Machine-learning estimates, not calculations

{"formula": "Fd-3m PrMg2(100) on Im-3m Na(100)", "xc": "ML-r2SCAN+rVV10", "work of separation [J/m²]": 0.89}
{"formula": "orthorhombic Hf3AlN(001)/rhombohedral PdCoO2(01-12) stack", "xc": "ML-r2SCAN+rVV10", "work of separation [J/m²]": 3.73}